ML-r²SCAN with HSE06 band edges predicts that a ZrVSi/InAs(001) Schottky contact (remark: this method failed a lab check) has an electron barrier of -0.44 eV.